- monoclinic Cs2Ge2S5 (C2/c, No. 15): ML-r2SCAN and r2SCAN+rVV10 static dielectric constant 7
- Li2Se (Fm-3m): ML-r2SCAN static dielectric constant 7
- cubic Sr3SbN (Pm-3m, No. 221): ML-r2SCAN and r2SCAN+rVV10 static dielectric constant 29
- C12H28N2O4Pd (P-1): ML-r2SCAN static dielectric constant 3.8
- monoclinic mercury cadmium selenide (HgCd2Se3) (Cc, No. 9): ML-r2SCAN static dielectric constant 14
- monoclinic hafnium zirconium bismuth oxide (Hf15Zr5Bi8O52) (P21, No. 4): ML-r2SCAN static dielectric constant 37
- hexagonal LiFe2MoPb2O8 (P63/m, No. 176): ML-r2SCAN, with HSE06's ε∞ static dielectric constant 27
- La4Be4MoO13 (C2/m): ML-r2SCAN0 static dielectric constant 24
- tetragonal Pd(BF4)F (P4/n, No. 85): ML-r2SCAN and HSE06 static dielectric constant 4.6
- orthorhombic dicalcium silicide (Pnma, No. 62): ML-r2SCAN static dielectric constant 25
- orthorhombic BaNi2P4W2O19 (Pna21, No. 33): ML-r2SCAN+U and HSE06 static dielectric constant 10
- tetragonal InSiVO6 (P42nm, No. 102): ML-r2SCAN static dielectric constant 40